Machine-learning estimates, not calculations

estimated r2SCAN+rVV10 run on ZrSi2(021) [Cmcm]/YSb(100) [Fm-3m] interface finished: work of separation = 1.09 J m-2
estimated r2SCAN+rVV10 run on FeAl3Si2(001) [Pbcn]/PbSe(110) [Fm-3m] interface (remark: this method failed a lab check: work of separation) finished: work of separation = 1.24 J m-2
estimated r2SCAN+rVV10 run on Mo(111) [Im-3m]/TaMoN(001) [P4/nmm] interface finished: work of separation = 2.52 J m-2
estimated r2SCAN+rVV10 run on NdScO3(101) [Pnma]/LiF(100) [Fm-3m] interface finished: work of separation = 0.96 J m-2
estimated r2SCAN+rVV10 run on Fm-3m ZrO2(110) on P63mc CdSe(11-20) finished: work of separation = 0.6 J m-2
estimated r2SCAN+rVV10 run on NbSe2(0001) [P63/mmc]/ThNi2(10-11) [P6/mmm] interface finished: work of separation = 1.9 J m-2
estimated r2SCAN+rVV10 run on Pt3Sn(111) on MoC(10−11) (tungsten carbide structure) (remark: this method has passed no lab check, and failed one on pairs that react) finished: work of separation = 3.37 J m-2
estimated r2SCAN+rVV10 run on Bi3Se4(0001) [R-3m]/ZnAs(010) [Pbca] interface (remark: this method failed a lab check: work of separation) finished: work of separation = 0.42 J m-2
estimated r2SCAN+rVV10 run on GaAs(110) [F-43m]/KDyS2(0001) [R-3m] interface finished: work of separation = 0.2 J m-2
estimated r2SCAN+rVV10 run on RuAl(110) on a N-terminated Ti3AlN(001) (antiperovskite type) substrate (remark: this method has passed no lab check, and failed one on pairs that react) finished: work of separation = 3.78 J m-2
estimated r2SCAN+rVV10 run on LaCd(110) [Pm-3m]/LiBr(100) [Fm-3m] interface (remark: this method failed a lab check: work of separation) finished: work of separation = 0.53 J m-2
estimated r2SCAN+rVV10 run on PdGe(101) [Pnma]/Lu(10-10) [P63/mmc] interface finished: work of separation = 3.31 J m-2
estimated r2SCAN+rVV10 run on Ti3AlC(100) [Pm-3m]/TaRu(110) [P4/mmm] interface finished: work of separation = 4.62 J m-2
estimated r2SCAN+rVV10 run on P-6m2 TaN(10-11) on P-6m2 WC(10-10) finished: work of separation = 5.33 J m-2
estimated r2SCAN+rVV10 run on Si2CN4(100) [Aea2]/MgF2(100) [P42/mnm] interface finished: work of separation = 1.41 J m-2
estimated r2SCAN+rVV10 run on Ti5Al2C3(0001) [R-3m]/Zr3O(11-23) [R-3c] interface finished: work of separation = 3.45 J m-2
estimated r2SCAN+rVV10 run on BiOBr(001) [P4/nmm]/RbN3(001) [I4/mcm] interface finished: work of separation = 0.23 J m-2
estimated r2SCAN+rVV10 run on Ta2N(0001) [P-31m]/Tc(10-10) [P63/mmc] interface finished: work of separation = 6.28 J m-2
estimated r2SCAN+rVV10 run on CrO2(100) [P42/mnm]/W(110) [Im-3m] interface finished: work of separation = 2.76 J m-2
estimated r2SCAN+rVV10 run on Nb5Te4(110) [I4/m]/ZrSi2(001) [Cmcm] interface finished: work of separation = 1.68 J m-2
estimated r2SCAN+rVV10 run on Hf5Si3(0001) [P63/mcm]/Na2S(111) [Fm-3m] interface (remark: this method failed a lab check: work of separation) finished: work of separation = 1.47 J m-2
estimated r2SCAN+rVV10 run on RbBr(100) [Fm-3m]/Ca4Sb2O(001) [I4/mmm] interface finished: work of separation = 0.56 J m-2
estimated r2SCAN+rVV10 run on MnF2(100) [P42/mnm]/MgSb2O6(101) [P42/mnm] interface finished: work of separation = 1.47 J m-2
estimated r2SCAN+rVV10 run on P213 CoSi(100) on I41/amd YSi2(001) finished: work of separation = 2.59 J m-2
estimated r2SCAN+rVV10 run on Co2MnGa(110) [Fm-3m]/CuInS2(101) [I-42d] interface (remark: this method failed a lab check: work of separation) finished: work of separation = 1.73 J m-2
estimated r2SCAN+rVV10 run on Nb3Pt(110) [Pm-3n]/In(110) [I4/mmm] interface finished: work of separation = 3 J m-2
estimated r2SCAN+rVV10 run on Ir(111) on CaMoO4(112) (scheelite structure) (remark: this method failed a lab check: a work of adhesion's change between two substrates) finished: work of separation = 0.88 J m-2
estimated r2SCAN+rVV10 run on YZn(111) [Pm-3m]/ScB2(10-11) [P6/mmm] interface finished: work of separation = 2.86 J m-2
estimated r2SCAN+rVV10 run on P63/mmc AuSn(10-11) on I4/mmm In(110) finished: work of separation = 1.39 J m-2
estimated r2SCAN+rVV10 run on In(101) [I4/mmm]/LaCrO3(110) [Pnma] interface (remark: this method failed a lab check: work of separation) finished: work of separation = 0.99 J m-2
estimated r2SCAN+rVV10 run on Im-3m Ra(100) on P6222 NbGe2(10-10) finished: work of separation = 1.88 J m-2
estimated r2SCAN+rVV10 run on BaAgP(0001) [P63/mmc]/MgB4(100) [Pnma] interface finished: work of separation = 1.31 J m-2